Neural-network predictions

SrMgF₄ (strontium magnesium fluoride) in Cmc2₁, no. 36, (110) facet, from the bulk band edges by ML-r2SCAN => E_vac − E_VBM 8.1 eV